Estimated by a model fitted to DFT

ML-estimated HSE06 predicts that a complex of Mo at a Zr site and a missing O atom in monoclinic ZrO2 (P21/c) has a pair binding energy for a Fermi level at the host's own trapped hole's level of -0.57 eV.

ML-estimated r2SCAN gives Ta(i)^+1 in Si2N2O (orthorhombic) a migration energy of 0.9 eV.

ML-r2SCAN gives the 0 state of substitutional Cd on the Ga sublattice diffusing with a Ga vacancy in GaSb (F-43m) (zinc-blende) a rate-limiting migration barrier of 1.73 eV.

ML-predicted r2SCAN gives S migration by the vacancy mechanism in ZnTe (F-43m) (zinc-blende, on Te's site, paired with a vacancy of Te, charge +2) a rate-limiting migration barrier of 1.43 eV.

ML-predicted HSE06 predicts that migration of interstitial cobalt in SnO (P4/nmm) (tetragonal, charge +3) has a migration barrier of 0.9 eV.

ML-predicted HSE06 predicts that a complex of Br on the O site and N on the O site in B4 ZnO has a defect-pair binding energy for Br_O(+1) + N_O(+3) → Br_O–N_O(+4) of -1.11 eV.

estimated HSE06 gives interstitially diffusing Pd carrying total charge +2 in Ga2O3 (C2/m) (β-phase) a migration barrier of 0.84 eV.

estimated HSE06 gives substitutional Si on the In site with one N atom in place of a host P atom as its nearest neighbour in zinc-blende InP (F-43m) a binding energy in the neutral charge state of -0.09 eV.

ML-estimated r2SCAN gives mobile interstitial Zr in charge state +3 in zinc-blende CdTe a migration enthalpy of 1.3 eV.

ML-HSE06 predicts that the O-on-Si substitution paired with substitutional As on the Si site at nearest-neighbour distance in diamond cubic Si (Fd-3m) has a binding energy (positive if they attract) (As_Si(+1) + O_Si(-1) → As_Si–O_Si(0)) of 1.62 eV.

ML-HSE06 gives Mn occupying one Ga site adjacent to an empty Ga lattice site in zinc-blende GaP (remark: shallow levels aren't counted) a thermodynamic charge transition level (+1/0) from the valence band of 0.06 eV.

surrogate HSE06 gives the nearest-neighbour configuration of an extra F atom between lattice sites and substitutional Ge on the Si site in 3C-SiC an association energy for Ge_Si(0) + F_i(+1) → Ge_Si–F_i(+1) of -0.11 eV.